an ML model of a learned potential predicts that melt-quenched amorphous As$_{14}$Se$_{86}$ (at.%) has a dens. of 4.13 g/cm^3. ML-r²SCAN+rVV10 predicts that the aluminum–indium anti-site defect pair in cubic ordered In$_{0.75}$Al$_{0.25}$P [P-43m, no. 215] (charge: 0) has a ΔE for site exchange of a nearby atom pair of -0.08 eV. ML-r²SCAN+rVV10 predicts that AlN(11−20) (wurtzite type) with an Ag(111) overlayer (remark: this method failed a lab check) has an interfacial cleavage energy of 1.19 J m⁻². ML-HSE06 gives rhombohedral Ba$_{4}$IrO$_{6}$ [R-3c, no. 167] a predicted bandgap of 1.42 eV. ML-r2SCAN gives orthorhombic N$_{4}$Sc$_{2}$SiSr [Pmn2$_{1}$, no. 31] (remark: without LO-TO splitting) a highest optical phonon frequency at Γ of 859 cm⁻¹. ML-r²SCAN with HSE06's shift predicts that melt-quenched amorphous Si$_{11}$Sb$_{65}$Te$_{24}$ (at.%) (remark: a learned potential made the glass; this method failed a lab check) has a predicted Tauc gap of 0.29 eV. ML-HSE06 predicts that a N-on-Al antisite defect (NAl) in monoclinic Al$_{3}$N$_{4}$Y [Cm, no. 8] (remark: further charges may be stable) has a transition level ε(+/0) measured from the VBM of 1.34 eV. ML-r2SCAN gives the germanium–silicon anti-site defect pair in monoclinic ordered HfGe$_{1.5}$Si$_{0.5}$ [Cm, no. 8] (charge: 0) a ΔE for site exchange of a nearby atom pair of -0.07 eV. ML-r2SCAN gives melt-quenched amorphous SiO$_{2}$–ZrO$_{2}$ (82 mol% SiO$_{2}$, 18 mol% ZrO$_{2}$) (remark: a learned potential made the glass) a predicted bandgap energy with band tails included of 4.56 eV. ML-HSE06+SOC gives In0.875Ga0.125As/In0.9375Al0.0625As0.5625Sb0.4375 on InP(001) (remark: this method failed a lab check) a valence band step from the second layer to the first layer of -0.52 eV. ML-r²SCAN+U predicts that orthorhombic Al$_{3}$Co$_{3}$K$_{5}$Na$_{5}$O$_{12}$ [Fmmm, no. 69] has an effective mass of electrons of 0.68 m₀. ML-r2SCAN predicts that the titanium–oxygen anti-site defect pair in monoclinic Li$_{2}$MgO$_{4}$Ti [C2, no. 5] (charge: 0) has a ΔE for site exchange of a nearby atom pair of 9.49 eV. ML-HSE06 gives monoclinic BiCl$_{2}$CuF$_{2}$ [C2/c, no. 15] an ion-clamped dielectric constant of 3.71. ML-r2SCAN gives melt-quenched amorphous Sr$_{0.56}$Si$_{0.29}$Ta$_{0.15}$O$_{0.76}$N$_{0.51}$ (remark: a learned potential made the glass) an energy of formation of -2.35 eV per atom. ML-r2SCAN predicts that an IrTe$_{2}$ contact to InGaAs$_{2}$(001) has an interfacial energy σ of 0.68 J m⁻². ML-r²SCAN with HSE06's shift gives melt-quenched amorphous Sc$_{0.63}$Al$_{0.37}$O$_{0.83}$N$_{0.45}$ (remark: a learned potential made the glass; this method failed a lab check) a predicted Tauc gap of 3.90 eV. ML-r²SCAN+rVV10 gives SnGeBiPSe8 [P-1] a hole effective mass m$_{h}$* of 1.72 m₀. an ML model of a dielectric-dependent hybrid+SOC predicts that the β-Al$_{0.5}$In$_{0.25}$Ga$_{1.25}$O$_{3}$/β-Al$_{1.25}$In$_{0.25}$Ga$_{0.5}$O$_{3}$ interface grown on β-In$_{0.25}$Ga$_{1.75}$O$_{3}$(010) (remark: this method failed a lab check) has a valence band step from the second layer to the first layer of 0.23 eV. ML-r2SCAN predicts that amorphous Si64Al26Ti10 oxide (remark: a learned potential made the glass) has an energy of formation of -2.97 eV per atom. ML-r²SCAN and r²SCAN+rVV10 gives orthorhombic CaCl$_{5}$Rb$_{3}$ [Pnma, no. 62] a static dielectric constant κ of 5.94. ML-r2SCAN predicts that melt-quenched amorphous Zr$_{0.64}$Zn$_{0.36}$O$_{1.34}$N$_{0.2}$ (remark: a learned potential made the glass) has a static dielectric constant of 22.6. ML-r2SCAN predicts that the tetragonal IrMn$_{6}$Ni(001) surface [P4/mmm, no. 123] has an electron work function of 4.09 eV. ML-r²SCAN on a learned potential's paths predicts that interstitial Nb (Nb$_\text{i}$) diffusion in orthorhombic B$_{2}$Fe$_{2}$NbWZr [Pnma, no. 62] (path: the easiest) has a migration energy of 0.90 eV. ML-HSE06 gives rhombohedral AlOP$_{2}$PrZn [R3m, no. 160] (remark: 4f levels left out) a predicted bandgap of 1.79 eV.